1. In0.5Al0.0625Ga0.4375As–InGaP (93.75% In) heterointerface grown on Zn0.75Cd0.25Se(001): ML-HSE06 + spin-orbit coupling (remark: this method failed a lab check) valence-band offset (In0.5Al0.0625Ga0.4375As minus In0.9375Ga0.0625P) 0.45 eV
2. C9H10BF3O3P in P21: ML-r²SCAN+rVV10 CBM effective mass 6.1 m_0
3. CuIn4 in P4/mmm: ML-DFT (r2SCAN) electrical resistivity at 300 K 10.2 uOhm cm
4. LaS(100) deposited on cubic GeTe(100): ML-r²SCAN+rVV10 (remark: this method failed a lab check) work per unit area to separate the interface into two free surfaces 1.10 J m⁻²
5. amorphous Te82Si18 oxide: ML-r²SCAN+rVV10 (remark: a learned potential made the glass) ΔEf -1.40 eV per atom
6. Pnma SrTa2O6(001) on R-3m KHoS2(10-14): ML-r²SCAN+rVV10 with HSE06 band edges (remark: 4f levels left out) valence-band offset (SrTa2O6 minus KHoS2) -2.53 eV
7. amorphous Y2O3-doped SiO2 (4.7 mol% Y2O3): an ML model of a learned potential mass density 2.41 g/cm3
8. SiGe (87.5% Ge)–ZnMgSe (93.75% Zn) heterointerface grown on Ge(001): ML-HSE06 + spin-orbit coupling (remark: this method failed a lab check) conduction-band offset (Zn0.9375Mg0.0625Se minus Si0.125Ge0.875) 0.02 eV
9. caesium tetramolybdate (Cs2Mo4O13) in P-1: ML-r²SCAN+rVV10 enthalpy of formation -2.21 eV per atom
10. Au1 Br5 Ga3 in P-6m2, (11-20) face: ML-r²SCAN+U+rVV10 valence band maximum below the vacuum level 5.99 eV
11. Ag1 Ge1 Na1 Te2 in Pnma, H in an interstitial position: an ML model of the study of a defect (r²SCAN+rVV10, against HSE06's band edges) (remark: further charges may be stable) defect formation energy at mid-gap under the most favorable growth conditions 1.45 eV
12. Y6CrO12 in R-3, neutral O vacancy, O-rich: ML-DFT (r2SCAN) E_f 1.40 eV
13. Cu1 P3 W2 in C2/m: ML-DFT (r2SCAN) plasma frequency ωp 2.75 eV
14. film of LaCrO3(100) on AlGaN2(100) [wurtzite (11-20)]: ML-r²SCAN+rVV10 with HSE06 band edges valence-band offset (LaCrO3 minus AlGaN2) -0.51 eV
15. As1 Ce1 Cu4 Hf1 O4 Ta1 in C2/m: ML-DFT (r2SCAN) bulk elastic modulus 138 GPa
16. NdCaPO in P4/nmm, Ta on O's site: ML-r²SCAN with HSE06 band edges (remark: further charges may be stable; 4f levels left out) acceptor ionization energy (0/-) 1.03 eV
17. NbAs2(20-1) contact on SiGe(110): ML-r²SCAN+rVV10 with HSE06 band edges (remark: this method failed a lab check) n-SBH 0.63 eV
18. film of Ni2Si on AlGaN2(10-10): ML-r²SCAN with HSE06 band edges (remark: this method failed a lab check) n-SBH 1.79 eV
19. Ga(111) deposited on Mg2NF(001): ML-r²SCAN+rVV10 (remark: this method failed a lab check) work per unit area to separate the interface into two free surfaces 1.08 J m⁻²
20. ordered Zr0.5Hf0.5O2 in P2/c, (0 1 0) face: ML-DFT (r2SCAN) valence band maximum below the vacuum level 7.87 eV
21. film of Sb on AlGaAs2(110): ML-DFT (r2SCAN) areal energy density of the interface 0.65 J m⁻²
22. amorphous Fe68B22Mo7Cr3: ML-DFT (r2SCAN) (remark: a learned potential made the glass; the modulus is about 15% above a fully relaxed glass's) modulus of elasticity in tension 179 GPa
23. Cd1 K1 Li1 O6 Se2 in P21/m: ML-DFT (r2SCAN) low-frequency dielectric constant 7.9
24. Y2Sc2Ge2C in P-31m: ML-DFT (PBEsol) rigidity modulus 61 GPa
25. Ca1 Cu1 F8 Ni2 in I4mm: ML-r²SCAN+U bulk elastic modulus 103 GPa
26. Ac2O3 in Ia-3, O vacancy: ML-hybrid DFT (HSE06) (remark: further charges may be stable) acceptor ionization energy (0/-) 4.41 eV
27. amorphous Y0.74Si0.26O0.99N0.43: an ML model of a learned potential mass density 4.67 g/cm3
28. amorphous Si51K25P17La7 oxide: ML-r²SCAN+rVV10 (remark: a learned potential made the glass) modulus of elasticity in tension 41.0 GPa
29. Cs1 Fe1 O5 Sr1 Ti1 in Pmn21: ML-r²SCAN+U bulk elastic modulus 73 GPa
30. Fe5 O16 P4 in P-1, (1 0 0) face: ML-DFT (r2SCAN) E_surf 0.61 J m⁻²
31. Al3 Ga3 O27 Sc4 Zn12 in P63/mmc: ML-DFT (r2SCAN) mean linear CTE at room temperature 4.7 ppm/°C
32. SnS2 in P63mc, Ga on Sn's site: ML-hybrid DFT (HSE06) (remark: further charges may be stable) transition level ε(+/0) measured from the VBM 0.59 eV